Compound & Symmetry & Theory & Hole DOS effective mass [mₑ] \\
\hline
Y₃InTe₆ & P6₃/m & ML-r²SCAN & 1.34 \\